{"compound": "K₂BeSi₆As₈", "space_group": "P4₂mc", "method": "ML-HSE06 with spin-orbit coupling", "estimated energy band gap [eV]": 1.68}
{"compound": "Ca₆As₂Ge", "space_group": "P2₁/c", "method": "ML-hybrid DFT (HSE06)", "estimated energy band gap [eV]": 0.37}